Estimates, from a fitted model

Here, ZnSnP1.58As0.42 has an ML-estimated total thermal conductivity of 0.079 W/(cm K).